Learned estimates of DFT results (not calculations).

ML-HSE06 predicts that Tl2Te (space group P-3m1) has an estimated band gap of 0.00 eV.
ML-r²SCAN predicts that LiMgAs (space group Pbam) has a formation energy of -0.84 eV/atom.
ML-r²SCAN+U and HSE06 predicts that SrFeAsO5 (space group P21) has an electronic permittivity of 3.31.
ML-r²SCAN predicts that ScTlAg2SeS2 (space group P-1) has a static dielectric constant of 26.8.
ML-r²SCAN+rVV10 with HSE06 band edges gives the osmium (0001)/magnesium fluoride (100) interface an electron barrier of 3.25 eV.
ML-r²SCAN gives Rb8Sr8BiW7O32 (space group P1) a formation energy of -2.51 eV/atom.
ML-r²SCAN+U gives Ni and S on each other's sites in MnNbNiS2O11 (space group P21) (charge: 0) an energy to exchange two nearby atoms of 3.15 eV.
ML-r²SCAN+rVV10 with HSE06 band edges predicts that a Ti2InN (0001) (P63/mmc) contact to gadolinium orthogallate (001) (Pnma) (remark: this method failed a lab check; 4f levels left out) has an electron barrier of 1.74 eV.
ML-r²SCAN with HSE06's shift predicts that amorphous Si-Zr-Al-O-N (cation ratio Si:Zr:Al = 64:23:13, N/(N+O) = 0.1) (remark: a learned potential made the glass; this method failed a lab check) has an estimated Tauc gap of 4.93 eV.
ML-DD-RSH-CAM gives Li on Sr's site in Sr2PO3N (space group Pnma) (remark: further charges may be stable) a transition level above valence band (0/-1) of 1.82 eV.
ML-r²SCAN gives Y18V14Bi3B9S22 (space group P-6m2) a plasma frequency of 1.46 eV.
ML-r²SCAN predicts that LiMg2In2AgTe6 (space group P-3) has an electronic permittivity by r2SCAN of 6.77.